Machine-learning estimates for possibly hypothetical materials

According to ML-r2SCAN+rVV10 shifted to the HSE06 gap, monoclinic PtOF<sub>2</sub> in P2<sub>1</sub>/c has an efficiency of an ideal solar cell 0.5 μm thick by direct absorption of 14.3 %.